Surrogate-model predictions

Within ML-HSE06, a vacancy–Ga defect pair (VIn–GaIn) in cubic In₂O₃ is found to have an association energy for (Ga_{In}-V_{In})⁻³ from Ga_{In}⁰ + V_{In}⁻³ (> 0 is attractive) of 0.13 eV.

Interstitial Pd diffusion in θ-Al₂O₃ (singly positive) was studied in estimated r²SCAN, where its migration barrier equals 0.36 eV.

Within ML-estimated HSE06, F on P's site next to Si on Ga's site in zinc-blende GaP (F-43m) is found to have an association energy for (F_{P}-Si_{Ga})⁻¹ from F_{P}⁻² + Si_{Ga}⁺¹ (> 0 is attractive) of 1.46 eV.

A Te–Ag defect pair (TeSi–AgSi) in diamond cubic Si (Fd3̄m) was studied in ML-HSE06, where its association energy for (Ag_{Si}-Te_{Si})⁺² from Ag_{Si}⁰ + Te_{Si}⁺² (> 0 is attractive) equals 0.98 eV.

A vacancy–Re defect pair (VO–ReHf) in ferroelectric orthorhombic HfO₂ was studied in estimated HSE06, where its association energy for Fermi level at the host's own trapped hole's level (> 0 is attractive) equals -2.27 eV.

A Ni–Ga defect pair (Niᵢ–Ga_{Al}) in wurtzite AlN was studied in surrogate HSE06, where its association energy for (Ga_{Al}-Niᵢ)⁰ from Ga_{Al}⁰ + Niᵢ⁰ (> 0 is attractive) equals 0.12 eV.

Within estimated HSE06, an In–Ca defect pair (InSi–CaSi) in β-Si₃N₄ (P6₃/m) is found to have an association energy for (Ca_{Si}-In_{Si})⁰ from Ca_{Si}⁰ + In_{Si}⁰ (> 0 is attractive) of 0.81 eV.

Within estimated r²SCAN, interstitial K diffusion in rutile SnO₂ (singly positive) is found to have a migration barrier of 0.5 eV.

As migration by the interstitial mechanism in TiO2 (P42/mnm) (rutile, charge -1) was studied in ML-estimated HSE06, where its migration barrier equals 0.93 eV.

Within estimated HSE06, Ag on Zn's site next to Be on Zn's site in wurtzite ZnO (P63mc) is found to have an association energy for (Ag_{Zn}-Be_{Zn})⁻¹ from Ag_{Zn}⁻¹ + Be_{Zn}⁰ (> 0 is attractive) of 0.2 eV.

An O–B defect pair (Oᵢ–B_{Si}) in α-quartz SiO₂ (P3₂21) was studied in ML-HSE06 (remark: shallow levels aren't counted), where its (+1/0) donor level below the conduction band equals 6.55 eV.

A Te–Re defect pair (TeO–ReGa) in monoclinic Ga₂O₃ was studied in ML-predicted HSE06 (remark: shallow levels aren't counted), where its (+5/+3) transition level above the valence band equals 0.9 eV.